Output of a DFT surrogate for possibly hypothetical materials (not calculations):

- bismuth orthophosphate (P3<sub>1</sub>21, #152), bismuth interstitial (Bi<sub>i</sub>), optimal growth conditions for forming the defect: ML-r2SCAN with HSE06 band edges (remark: further charges may be stable) defect formation energy at the valence band maximum (q = +2) -1.52 eV
- Cr<sub>4</sub>ZnSnB<sub>2</sub> (P-6m2, #187): ML-DFT-r2SCAN solar absorptivity of the opaque material 47.0 %